Calculated results with some random noise added

## HfZrO4 (Pc), nearest-neighbor pair of yttrium on the zirconium site and an yttrium atom occupying a zirconium site, an ordered alloy
approximate HSE06 results
remark: the host may rearrange around Y_Zr–Y_Zr(+1)
(+1/0) level measured from the valence band maximum: 0.03 eV